Estimates for ideal, clean interfaces

Sr3Sn2O7(100)/AgLaOS(001) junction
functional: estimated r2SCAN+rVV10
work of separation: 1.32 J/m²

P-3m1 MgCl2(0001) on R-3 BaSnF6(10-10)
functional: estimated r2SCAN+rVV10
work of separation: 0.16 J/m²

MnGa(001)/NbGa3(101) junction
functional: estimated r2SCAN+rVV10
work of separation: 3.44 J/m²

P63/m Nb3S4(11-20) on I4/mmm Ca4Bi2O(001)
functional: estimated r2SCAN+rVV10
remark: this method failed a lab check: work of separation
work of separation: 0.58 J/m²

Co2FeAl(111)/Pd2Ge(10-10) junction
functional: estimated r2SCAN+rVV10
work of separation: 3.77 J/m²

LiRhO2(10-14)/PbS(111) junction
functional: estimated r2SCAN+rVV10
work of separation: 0.67 J/m²

Hf3Ge2(100)/Nb3Se4(10-10) junction
functional: estimated r2SCAN+rVV10
work of separation: 1.93 J/m²

Zr5Te4(100)/LuMg(110) junction
functional: estimated r2SCAN+rVV10
work of separation: 1.4 J/m²

HfGe2(010)/NaTlO2(10-14) junction
functional: estimated r2SCAN+rVV10
remark: this method failed a lab check: work of separation
work of separation: 3.03 J/m²

Fm-3m Au(100) on Pm-3m ZrRh3(111)
functional: estimated r2SCAN+rVV10
work of separation: 3.4 J/m²

Ba3SnO(100)/YI3(0001) junction
functional: estimated r2SCAN+rVV10
remark: this method failed a lab check: work of separation
work of separation: 0.61 J/m²

Pm-3m SmRh(110) on Pnma Sr3GeO(100)
functional: estimated r2SCAN+rVV10
remark: this method failed a lab check: work of separation
work of separation: 1.15 J/m²

TaB(111)/BaAu2P4(111) junction
functional: estimated r2SCAN+rVV10
remark: this method failed a lab check: work of separation
work of separation: 2.12 J/m²

Fm-3m Co(110) on Fm-3m Ir(110)
functional: estimated r2SCAN+rVV10
work of separation: 4.43 J/m²

SrGa4(112)/Co2FeGa(100) junction
functional: estimated r2SCAN+rVV10
work of separation: 2.86 J/m²

CrB(010)/monoclinic MoO2(010) junction
functional: estimated r2SCAN+rVV10
work of separation: 3.02 J/m²

TiO2(100) (P42/mnm)/TmN(100) junction
functional: estimated r2SCAN+rVV10
work of separation: 0.73 J/m²

CdCl2(0001)/BiOCl(001) junction
functional: estimated r2SCAN+rVV10
work of separation: 0.16 J/m²

PbSe(110)/La2Hf2O7(110) junction
functional: estimated r2SCAN+rVV10
work of separation: 0.49 J/m²

W5Si3(110)/CaTe(100) junction
functional: estimated r2SCAN+rVV10
remark: this method failed a lab check: work of separation
work of separation: 1.3 J/m²

TiSi2(001) (Fddd)/RbHoSe2(10-14) junction
functional: estimated r2SCAN+rVV10
remark: this method failed a lab check: work of separation
work of separation: 0.85 J/m²

hexagonal Co(10-10)/Cu3Al(001) junction
functional: estimated r2SCAN+rVV10
work of separation: 4.18 J/m²

Fm-3m Fe3Si(111) on F-43m InP(111)B
functional: estimated r2SCAN+rVV10
remark: this method failed a lab check: work of separation
work of separation: 3.14 J/m²

V3S(110)/Ag2O(110) junction
functional: estimated r2SCAN+rVV10
remark: this method failed a lab check: work of separation
work of separation: 3.5 J/m²

Co2AlSi2(0001)/NiGe(101) junction
functional: estimated r2SCAN+rVV10
work of separation: 2.83 J/m²

TaB2(0001)/BiTi8O7(010) junction
functional: estimated r2SCAN+rVV10
work of separation: 3.56 J/m²

Fm-3m Cu(111) on P-6m2 MoP(10-11)
functional: estimated r2SCAN+rVV10
work of separation: 3.32 J/m²

BaSe(100)/Si2CN4(100) junction
functional: estimated r2SCAN+rVV10
work of separation: 0.76 J/m²

Cmc21 MoP2(010) on R-3c NaNO3(10-14)
functional: estimated r2SCAN+rVV10
remark: this method failed a lab check: work of separation
work of separation: 0.27 J/m²

F-43m InAs(110) on C2/m MnPS3(001)
functional: estimated r2SCAN+rVV10
work of separation: 0.23 J/m²

Cd(0001) on GaN(10−10) (wurtzite structure)
functional: estimated r2SCAN+rVV10
remark: this method failed its lab check
work of separation: 1 J/m²

Al3Sc(111)/LaAlO3(10−10) (rhombohedral perovskite structure)
functional: estimated r2SCAN+rVV10
remark: this method failed a lab check: a work of adhesion's change between two substrates
work of separation: 1.29 J/m²